## Mg3Zr deposited on HfO2
ML-r2SCAN results
remark: a learned potential made the glass; this method failed a lab check
effective work function: 3.28 eV

## crystalline Ti3CaC4 deposited on Al2O3, interfacial oxygen 7 nm⁻²
ML-r2SCAN results
remark: a learned potential made the glass; this method failed a lab check
effective work function: 4.07 eV

## Re3Nb on amorphous HfO2
ML-r2SCAN results
remark: a learned potential made the glass; this method failed a lab check
effective work function: 3.91 eV

## Nb3Sc deposited on SiO2
ML-r2SCAN results
remark: a learned potential made the glass; this method failed a lab check
effective work function: 3.55 eV

## Re3Mo deposited on HfO2
ML-r2SCAN results
remark: a learned potential made the glass; this method failed a lab check
effective work function: 3.99 eV

## largely disordered ScRu deposited on Al2O3
ML-r2SCAN results
remark: a learned potential made the glass; this method failed a lab check
effective work function: 3.59 eV

## largely disordered Tl3Ir on amorphous ZrO2
ML-r2SCAN results
remark: a learned potential made the glass; this method failed a lab check
effective work function: 3.94 eV

## NbTc deposited on ZrO2, interfacial oxygen 4.5 nm⁻²
ML-r2SCAN results
remark: a learned potential made the glass; this method failed a lab check
effective work function: 4.10 eV